Surrogate-model predictions

## ferroelectric orthorhombic HfO2, C–Lu complex (C_O–Lu_Hf)
ML-estimated HSE06 results
Eb ((C_O-Lu_Hf)³⁻ formed from C_O²⁻ + Lu_Hf¹⁻, > 0 is attractive): -0.62 eV

## monoclinic Ga2O3, B–vacancy complex (B_Ga–V_Ga)
estimated HSE06 results
Eb (Fermi level in the middle of the gap, > 0 is attractive): 0.48 eV

## 4H-SiC (#186), Bi–Ru complex (Bi_Si–Ru_C)
ML-estimated HSE06 results
Eb ((Bi_Si-Ru_C)²⁻ formed from Bi_Si¹⁻ + Ru_C¹⁻, > 0 is attractive): 0.82 eV

## cubic diamond (C), B–Si complex (B_C–Si_C)
estimated HSE06 results
Eb ((B_C-Si_C)¹⁻ formed from B_C¹⁻ + Si_C⁰, > 0 is attractive): -1.37 eV

## wurtzite AlN (#186), vacancy–Na complex (V_N–Na_i)
ML-HSE06 results
Eb ((V_N-Na_i)⁴⁺ formed from V_N³⁺ + Na_i¹⁺, > 0 is attractive): -1.25 eV

## α-Al2O3 (R-3c), interstitial Co next to interstitial Co
ML-HSE06 results
Eb ((Co_i-Co_i)¹⁺ formed from Co_i⁰ + Co_i¹⁺, > 0 is attractive): 0.73 eV

## beta-Si3N4, Sn–Sr complex (Sn_Si–Sr_Si)
ML-estimated HSE06 results
Eb ((Sn_Si-Sr_Si)¹⁺ formed from Sn_Si⁰ + Sr_Si¹⁺, > 0 is attractive): 0.26 eV

## CuAu-type InGaAs₂, defect pair of Br incorporated on the As sublattice and an In-site vacancy, ordered alloy
estimated HSE06 results
Eb ((Br_As-V_In)¹⁻ formed from Br_As²⁺ + V_In²⁻ + e⁻, > 0 is attractive): 2.03 eV

## diamond cubic Si (Fd-3m), N on Si's site next to interstitial Mn
ML-estimated HSE06 results
Eb (neutral defects, > 0 is attractive): 2.29 eV

## orthorhombic Si2N2O (#36), B–Te complex (B_Si–Te_N)
ML-estimated HSE06 results
Eb ((B_Si-Te_N)²⁺ formed from B_Si⁰ + Te_N²⁺, > 0 is attractive): 2.56 eV

## monoclinic ZrO2 (#14), Si–C complex (Si_Zr–C_i)
ML-estimated HSE06 results
Eb (neutral defects, > 0 is attractive): 1.95 eV

## zircon-type HfSiO4, Be–W complex (Be_Si–W_Hf)
ML-estimated HSE06 results
Eb ((Be_Si-W_Hf)⁰ formed from Be_Si²⁻ + W_Hf²⁺, > 0 is attractive): 2.01 eV

## zincblende AlAs, Ag–Cl complex (Ag_Al–Cl_i)
estimated HSE06 results
Eb ((Ag_Al-Cl_i)¹⁻ formed from Ag_Al²⁻ + Cl_i¹⁺, > 0 is attractive): 1.16 eV

## anatase (TiO2), C–Ni complex (C_O–Ni_i)
ML-predicted HSE06 results
Eb ((C_O-Ni_i)⁵⁺ formed from C_O⁴⁺ + Ni_i¹⁺, > 0 is attractive): -0.07 eV

## h-BN, F–Mg complex (F_N–Mg_B)
ML-HSE06 results
Eb (neutral defects, > 0 is attractive): 5.03 eV

## MgO (Fm-3m), Ga on Mg's site next to Sb on Mg's site
estimated HSE06 results
Eb ((Ga_Mg-Sb_Mg)⁰ formed from Ga_Mg¹⁺ + Sb_Mg¹⁻, > 0 is attractive): 0.74 eV

## bixbyite In2O3 (Ia-3), Se on O's site next to Sn on In's site
estimated HSE06 results
Eb ((Se_O-Sn_In)⁷⁺ formed from Se_O⁶⁺ + Sn_In¹⁺, > 0 is attractive): -1.91 eV

## hexagonal La2O3 (P-3m1), I on O's site next to interstitial Ni
surrogate HSE06 results
Eb ((I_O-Ni_i)⁴⁺ formed from I_O¹⁺ + Ni_i³⁺, > 0 is attractive): 0.04 eV

## cubic Sc2O3 (#206), Si–Te complex (Si_Sc–Te_O)
ML-HSE06 results
Eb (Fermi level at the conduction band minimum, > 0 is attractive): 1.23 eV

## low quartz (SiO2), Ca–O complex (Ca_Si–O_i)
ML-HSE06 results
Eb ((Ca_Si-O_i)¹⁻ formed from Ca_Si¹⁻ + O_i⁰, > 0 is attractive): 2.21 eV

## rutile GeO2, La–Na complex (La_Ge–Na_Ge)
ML-HSE06 results
Eb (neutral defects, > 0 is attractive): 1.77 eV

## cubic BAs, Sc–C complex (Sc_B–C_i)
estimated HSE06 results
Eb ((Sc_B-C_i)²⁺ formed from Sc_B⁰ + C_i²⁺, > 0 is attractive): 0.58 eV

## cuprite Cu2O, Ti–Li complex (Ti_Cu–Li_i)
ML-predicted HSE06 results
Eb ((Ti_Cu-Li_i)²⁺ formed from Ti_Cu¹⁺ + Li_i¹⁺, > 0 is attractive): -0.47 eV

## alpha-SnO (#129), Si–Sn complex (Si_Sn–Sn_O)
estimated HSE06 results
Eb ((Si_Sn-Sn_O)⁴⁺ formed from Si_Sn⁰ + Sn_O⁴⁺, > 0 is attractive): 1.15 eV

## molybdenite (MoS2) (#194), Hf–Te complex (Hf_Mo–Te_S)
ML-estimated HSE06 results
Eb (Fermi level in the middle of the gap, > 0 is attractive): 0.09 eV

## zinc-blende GaAs (F-43m), Al on Ga's site next to interstitial Cu
ML-HSE06 results
Eb ((Al_Ga-Cu_i)¹⁺ formed from Al_Ga⁰ + Cu_i¹⁺, > 0 is attractive): 0.07 eV

## zincblende Si0.5Ge0.5, Bi–C complex (Bi_Ge–C_i), alloy with ordered site occupancy
estimated HSE06 results
Eb ((Bi_Ge-C_i)¹⁻ formed from Bi_Ge¹⁺ + C_i²⁻, > 0 is attractive): 1.03 eV

## wurtzite GaN, Ga–Be complex (Ga_N–Be_i)
ML-predicted HSE06 results
Eb ((Ga_N-Be_i)⁰ formed from Ga_N²⁻ + Be_i²⁺, > 0 is attractive): 2.88 eV

## zincblende InP (#216), P–Ti complex (P_In–Ti_In)
ML-HSE06 results
Eb ((P_In-Ti_In)³⁺ formed from P_In²⁺ + Ti_In¹⁺, > 0 is attractive): -0.5 eV

## tetragonal ZrSiO4 (#141), N–Fe complex (N_O–Fe_i)
ML-predicted HSE06 results
Eb ((N_O-Fe_i)¹⁻ formed from N_O¹⁻ + Fe_i⁰, > 0 is attractive): 0.34 eV